Compound	Space group	Case	Theory	Remark	Result
LiLaNiSn	F-43m	-	ML-DFT-r2SCAN	-	energy separation between the two highest valence bands 0.174 eV
Ra$_{2}$TiCl$_{4}$F	P4/mmm	-	ML-r²SCAN+U+rVV10 shifted to the HSE06 gap	-	refractive index at 589 nm (E ⊥ c) 1.85
LaYAsSe	R3m	-	ML-r²SCAN+rVV10	-	CIELAB lightness 52.8
Ca5Ga6O14	Cmc21	Au on Ga's site	ML-DFT-HSE06	further charges may be stable	(0/-) acceptor level below the conduction band 2.33 eV